Properties predicted by machine learning for known or invented materials (not first-principles results):

Calculations on BiWAsO6 (C2/m, monoclinic) (T/K = 300) with ML-r²SCAN yield a median phonon group velocity (heat-carrying modes) of 1.98 km/s.

Calculations on the interface between Cu(001) and orthorhombic perovskite-structured LaScO3(001) with ML-r²SCAN+rVV10 (remark: this method failed a lab check) yield a W_ad (capped at 2γ_metal) of 1.28 J/m^2.

Calculations on VZn2Cr3Cu4S11 (P63mc, hexagonal) with ML-r²SCAN yield a normalized volume derivative of the magnetic moment, (V/M)(dM/dV) of 0.50.

With ML-r²SCAN, we obtain for In(SO4)(OH) (C2/c) (at 300 K) a κ_L at 100 nm grain size of 2.16 W/mK.

With ML-r²SCAN, we obtain for YPtGaSb2 (R-3m) a second-order elastic constant C12 of 70 GPa.

With ML-r²SCAN, we obtain for MgInSiNi2 (P-421c, tetragonal) a solar absorptivity of the opaque material of 40.3 %.

Calculations on Sr3ZnSb4Pd2Au (R3, rhombohedral) with ML-r²SCAN+rVV10 yield an estimated fundamental gap including spin–orbit effects of 0.00 eV.

Calculations on C7H7BrN2O (P-1, triclinic) with ML-r²SCAN + SOC yield a spin-orbit-induced spin splitting in the valence band of 0.00 meV.

Calculations on TlCu3S2 (P4/n, tetragonal) with ML-r²SCAN and r²SCAN+rVV10 yield a refractive index anisotropy (Δn) of 0.148.

With ML-r²SCAN, we obtain for ZrP2 (I4/mcm, tetragonal) a smallest principal value of unscreened ħω_p of 2.43 eV.

Calculations on the junction between InAs and InAs0.5P0.25Sb0.25, coherently strained to (001)-oriented InP with ML-HSE06 + SOC yield an estimated E_g(InAs0.5P0.25Sb0.25) of 0.267 eV.

Calculations on LaFe6Co6Sb (R-3, rhombohedral) with ML-r²SCAN yield an elastic anisotropy (universal index) of 0.89.

With ML-r²SCAN+rVV10, we obtain for Mn2PdBi2 (P2/m, monoclinic) a N(E_F) of 0.427 per eV per atom.

Calculations on Zr4Sc3NbN6 (P-43m) with ML-r²SCAN yield a mean imaginary dielectric constant ε₂ due to interband transitions at wavelengths of 800 to 2500 nm of 37.7.

With ML-r²SCAN, we obtain for ZnAlSbO6 (Imm2, orthorhombic) a high-frequency edge of the phonon DOS of 901 cm⁻¹.

With ML-r²SCAN+rVV10, we obtain for Ba4S2Br2O7F4 (C2/c, monoclinic) an energy separation to the next conduction band of 0.11 eV.

With ML-r²SCAN+rVV10, we obtain for Y4Sb2AsSe (P2/m) an ε_2^inter(1 eV) of 1.12.

With ML-r²SCAN shifted to the HSE06 gap, we obtain for In4Sb2Te3 (Amm2, orthorhombic) a theoretical maximum power conversion efficiency of a 0.5 μm thick solar cell from direct absorption of 19.5 %.

With ML-r²SCAN+U, we obtain for PbPtO4 (I41md, tetragonal) an E_form (SOC) of -0.79 eV per atom.

Calculations on Ge17H9Cl2NO3Ca (P-1) with ML-r²SCAN+rVV10 shifted to the HSE06 gap yield a direct absorption onset at α = 1 μm⁻¹ of 1.95 eV.

Calculations on Ba2WO2N2 (P63/mmc, hexagonal) with ML-r²SCAN shifted to the HSE06 gap yield an ordinary index n_o at 589 nm (E ⊥ c) of 2.24.

Calculations on Al5GeTe5 (C2/m, monoclinic) with ML-r²SCAN+rVV10 yield a luminous transmittance of a 10 nm thick film of 45.8 %.

Calculations on SrNi3(BO3)4 (R32, rhombohedral) with ML-r²SCAN+U yield an elastic anisotropy (universal index) of 0.93.

With ML-r²SCAN, we obtain for ScHfRh (P4/nmm) (remark: probably metallic, and in good metals electrons carry most of the heat) a κ_ph,min of 0.703 W/mK.